Machine-learning estimates, not calculations

Q: What does surrogate HSE06 give for a Re_Hf substitution paired with a vacant Hf site in monoclinic HfO2 (remark: shallow levels aren't counted)?
A: The transition level above valence band (-1/-2) is 2.98 eV.